# Approximate values from a learned model for known or invented materials

[ML-r2SCAN meta-GGA] V4Fe3Sn (P-1): lowest plasmon energy = 17.6 eV